Compound; Space group; Method; ν_d
magnesium mercury selenide Mg3HgSe4; R-3; ML-r²SCAN+rVV10 shifted to the HSE06 gap; 10
cesium barium oxide Cs2BaO2; P-3m1; ML-r²SCAN+rVV10 shifted to the HSE06 gap; 17
KLiU2Sb2O12; Imma; ML-r²SCAN shifted to the HSE06 gap; 25
potassium calcium lithium fluoride KCaLiF7; P-42_1m; ML-r²SCAN+U shifted to the HSE06 gap; 9